Estimated by a model fitted to DFT

With surrogate HSE06, we obtain for the fluorine–sodium complex (F<sub>N</sub>–Na<sub>i</sub>) in gallium nitride (GaN) (remark: shallow levels aren't counted) a (+/3+) level relative to the valence band maximum of 1.96 eV. Calculations on the beryllium–gallium complex (Be<sub>Si</sub>–Ga<sub>C</sub>) in 4H-silicon carbide with ML-estimated HSE06 (remark: shallow levels aren't counted) yield a (-/0) level relative to the valence band maximum of 1.19 eV.